Neural-network predictions for possibly hypothetical materials (not simulated directly)

Within ML-r2SCAN, a (0001) slab of rhombohedral V₄Ba₆Ge₃BN₂ in R3̄m is found to have a surface formation energy of 0.32 J/m2. Within ML-r2SCAN, a (31̄1) slab of triclinic Fe₂Ru₁₃ in P1̄ is found to have a surface formation energy of 2.62 J/m2.